Rough figures, taken from calculations and perturbed at random

According to approximate HSE06, interstitial O as a nearest neighbour of interstitial O in bixbyite Y2O3 has a Fermi-level-dependent binding energy at the host's own trapped hole's level of -0.86 eV. According to approximate HSE06, the 1NN complex of F at an interstitial site with an extra F atom between lattice sites in bixbyite In2O3 [Ia-3] (remark: F_i–F_i can rearrange into a lower defect; F_i can rearrange into a lower defect) has a binding energy at E_F = mid-gap of 0.09 eV. According to approximate HSE06, Ti replacing a Zr atom beside N at an O site in monoclinic ZrO2 [P21/c] has a E_B (neutral) of 0.84 eV. According to approximate HSE06, Sr at a site normally held by La as a nearest neighbour of a single H interstitial in rhombohedral LaAlO3 has a binding energy, neutral complex from neutral partners of 5.02 eV. At the approximate HSE06 level, a nearest-neighbor pair of interstitial Li and substitutional Au on the Si sublattice in diamond cubic Si shows a fixed-charge binding energy (q = +1) of 0.1 eV. At the approximate HSE06 level, substitutional B on the Si sublattice next to a F_i interstitial in alpha-quartz SiO2 (remark: B_Si–F_i(-2) is lower with its parts further apart; B_Si–F_i can rearrange into a lower defect; F_i can rearrange into a lower defect) shows a binding energy (attraction positive) for B_Si(-1) + F_i(-1) → B_Si–F_i(-2) of -1.41 eV. At the approximate HSE06 level, the Ti_Hf-H_i pair in monoclinic HfO2 [P21/c] shows a binding energy when E_F lies at mid-gap of 0.26 eV. According to approximate HSE06, a complex of Ge occupying one Si site and Ge occupying one Si site at nearest-neighbour separation in β-Si3N4 [P63/m] has a reaction energy gain for Ge_Si(0) + Ge_Si(0) → Ge_Si–Ge_Si(0) of 0.2 eV. At the approximate HSE06 level, a nearest-neighbor pair of an O_i interstitial and a Zr_Ga substitution in β-Ga2O3 [C2/m] shows a reaction energy gain for Zr_Ga(+1) + O_i(0) → Zr_Ga–O_i(+1) of 0.62 eV. At the approximate HSE06 level, the V_Si defect adjacent to N substituting for C in 4H-SiC (remark: N_C–v_Si can rearrange into a lower defect; v_Si can rearrange into a lower defect) shows a binding energy in the neutral charge state of 3.6 eV. At the approximate HSE06 level, a Cu atom occupying a Ga site next to Zn at a Ga site in zinc-blende GaAs shows a binding energy (attraction positive) for Cu_Ga(0) + Zn_Ga(-1) + h⁺ → Cu_Ga–Zn_Ga(0) of -0.06 eV. At the approximate HSE06 level, a single Zr atom replacing Al and a single H interstitial on neighbouring sites in wurtzite AlN shows a defect-pair binding energy for Zr_Al(0) + H_i(-1) → Zr_Al–H_i(-1) of 0.37 eV. According to approximate HSE06, W substituting for In as a nearest neighbour of Sn on the Ga sublattice in InGaZnO4 [P2/m] (an ordered alloy) (remark: Sn_Ga–W_In(+2) can rearrange into a lower defect) has a binding energy (attraction positive) for Sn_Ga(+1) + W_In(+1) → Sn_Ga–W_In(+2) of -0.29 eV. According to approximate HSE06, the Al_Ga-As_N pair in wurtzite GaN has a fixed-charge binding energy for Al_Ga(0) + As_N(+1) → Al_Ga–As_N(+1) of -0.55 eV. According to approximate HSE06, the W monovacancy with a single O atom replacing S as its nearest neighbour in bulk 2H-WS2 has an equilibrium binding energy at mid-gap of 0.38 eV. At the approximate HSE06 level, Be on B's site next to S on N's site in cubic BN shows a binding energy in the neutral charge state of 7.43 eV. According to approximate HSE06, the P_Ge-P_Ge complex in germanium has a E_B (neutral) of 0.13 eV. According to approximate HSE06, N on O's site next to a vacancy of Al in corundum (Al2O3) (remark: N_O–v_Al can rearrange into a lower defect; v_Al can rearrange into a lower defect) has a binding energy of the neutral pair of 3.67 eV. At the approximate HSE06 level, a vacant O site in the first coordination shell of a single Si atom replacing Sc in cubic Sc2O3 [Ia-3] shows a binding energy for all-neutral constituents of 1.08 eV. According to approximate HSE06, an Al atom occupying a La site next to Hf substituting for La in hexagonal La2O3 (remark: the host may rearrange around Al_La–Hf_La(+2)) has a binding energy (positive if they attract) (Al_La(+1) + Hf_La(+1) → Al_La–Hf_La(+2)) of -0.39 eV.